Throughout this document, values are a machine-learned model's estimates of what the named functional would produce, not calculations or measurements. Some random noise has been added.

Using ML-estimated r²SCAN, we find that the segregation energy for a single C interstitial at the interface between scandium and germanium(001) (remark: an idealized interface) is -3.0 eV.
According to ML-estimated r²SCAN, the segregation energy (final minus initial energy as the dopant leaves the semiconductor interior for the best interface site) for one P atom in place of a host Si atom at the interface of vanadium dihydride on silicon(001) (remark: an idealized interface) equals -1.0 eV.
If you need the best-site segregation energy for Bi on the Si sublattice in the interfacial region of chromium (bcc)/silicon(111) (remark: an idealized interface), ML-estimated r²SCAN gives -0.6 eV.
The ML-estimated r²SCAN value of the interface segregation energy (referenced to the dopant inside the semiconductor, negative if the best interface site attracts it) for strontium on silicon(001) with interstitial Co at the interface (remark: an idealized interface) is -1.11 eV.
Next is one P atom in place of a host Si atom located at the silicon(110)/HfOs (relaxed from COD 1523505) boundary (remark: an idealized interface), where ML-estimated r²SCAN puts the interface segregation energy (lowest-energy interface site minus semiconductor bulk site) at -1.0 eV.
Next is As at a site normally held by Si at the interface of calcium monosilicide on silicon(110) (remark: an idealized interface), where ML-estimated r²SCAN puts the solute segregation energy (energy with the dopant at its preferred interface site less that with it in the semiconductor) at -0.91 eV.
What does ML-estimated r²SCAN give for the interface segregation energy (referenced to the dopant inside the semiconductor, negative if the best interface site attracts it) of substitutional Al on the Si site at the interface of silicon(110) with an overlayer of calcium monosilicide (remark: an idealized interface)? -0.5 eV.
The ML-estimated r²SCAN segregation energy per atom (most stable interface position minus a position inside the semiconductor) for substitutional Ga on the Ge site at the interface between indium and germanium(111) (remark: an idealized interface) is about -0.31 eV.
Based on ML-estimated r²SCAN, the interfacial segregation energy for an extra Na atom between lattice sites located at the germanium(001)/zirconium boundary (remark: an idealized interface) is estimated at -2.1 eV.
When the Ru_i defect at the interface that germanium(110) forms with Gd3Si5 (remark: an idealized interface) is treated with ML-estimated r²SCAN, the segregation energy (dopant energy at the best interface site minus that inside the semiconductor) is -4.9 eV.
What does ML-estimated r²SCAN give for the dopant segregation energy (best interface site relative to the semiconductor interior, negative if the interface is preferred) of an interface between nickel (fcc) and SiGe(110) containing an extra H atom between lattice sites (remark: an idealized interface)? -1.60 eV.
Here the interface segregation energy (lowest-energy interface site minus semiconductor bulk site) for Sn on the Si sublattice located at the silicon(111)/scandium monosilicide boundary (remark: an idealized interface) is given by ML-estimated r²SCAN as -0.5 eV.
Question: For the Sn_Si substitutional defect at the buried interface of vanadium dihydride-covered silicon(001) (remark: an idealized interface), what is the interfacial segregation energy in ML-estimated r²SCAN? Answer: -0.2 eV.
For reference, the ML-estimated r²SCAN segregation energy (final minus initial energy as the dopant leaves the semiconductor interior for the best interface site) for a single Li interstitial at the interface of SiGe(001) with an overlayer of pentavanadium trisilicide (remark: an idealized interface) is -0.9 eV.
The value we adopt for the ML-estimated r²SCAN segregation energy (dopant energy at the best interface site minus that inside the semiconductor) of an interstitial C atom at an interface site in the magnesium/SiGe(001) stack (remark: an idealized interface) is about -2.1 eV.
